Machine-learning estimates, not calculations

When the Sn_Al-H_i complex in alpha-Al2O3 in #167 is calculated with ML-HSE06, the binding energy E_b (positive if bound) for Fermi level at the valence band maximum is -0.33 eV.
We ran ML-estimated HSE06 on the La_Ga-N_i complex in wurtzite GaN in #186 and found that its binding energy E_b (positive if bound) for (La_Ga–N_i) (q = -1) from La_Ga (q = 0) + N_i (q = -1) is 0.38 eV.
We ran ML-HSE06 on Mn on C's site next to Si on C's site in 4H-SiC in P63mc and found that its binding energy E_b (positive if bound) for Fermi level at the conduction band minimum is 0.13 eV.
We ran ML-HSE06 on the Ca_Hf-Ca_Hf complex in monoclinic HfO2 in #14 and found that its binding energy E_b (positive if bound) for neutral pair from neutral constituents is 0.58 eV.